Estimated by a model fitted to DFT

monoclinic ZrS₃(001) on top of rhombohedral RbDyO₂(10-14); ML-predicted r2SCAN+rVV10; W_sep: 0.48 J m⁻²
valentinite-structured Sb₂O₃(100)/Sn(100) interface; ML-predicted r2SCAN+rVV10 (remark: this method failed a lab check: a work of adhesion's change between two substrates); W_sep: 0.23 J m⁻²
orthorhombic LaRh(010) on top of rhombohedral Ag₃AsS₃(11-20); ML-predicted r2SCAN+rVV10 (remark: this method failed a lab check: work of separation); W_sep: 1.95 J m⁻²
P63/mmc Nb2GaC(10-10) on F-43m ZnSe(110); ML-predicted r2SCAN+rVV10 (remark: this method failed a lab check: work of separation); W_sep: 0.92 J m⁻²
cubic Ag(110) on top of W(110) [Pm-3n]; ML-predicted r2SCAN+rVV10; W_sep: 3.16 J m⁻²
orthorhombic Pd₂B(010) on top of hexagonal Sc₅Si₃(10-10); ML-predicted r2SCAN+rVV10; W_sep: 3.71 J m⁻²
tetragonal NbTe₄(100) on top of rhombohedral PtCoO₂(11-20); ML-predicted r2SCAN+rVV10; W_sep: 1.19 J m⁻²
P6/mmm LaZn5(10-10) on Fm-3m CdF2(111); ML-predicted r2SCAN+rVV10 (remark: this method failed a lab check: work of separation); W_sep: 1.86 J m⁻²
P-3m1 Ti2O(01-11) on P63/mmc AuSn(0001); ML-predicted r2SCAN+rVV10; W_sep: 2.66 J m⁻²
P63/mmc Cd(10-10) on C2/m Ni3Sn4(001); ML-predicted r2SCAN+rVV10; W_sep: 1.52 J m⁻²
rhombohedral PtCoO₂(0001) on top of cubic LaB₆(111); ML-predicted r2SCAN+rVV10; W_sep: 4.87 J m⁻²
cubic ZrB₁₂(100) on top of orthorhombic Bi₂GeO₅(100); ML-predicted r2SCAN+rVV10 (remark: this method failed a lab check: work of separation); W_sep: 2.48 J m⁻²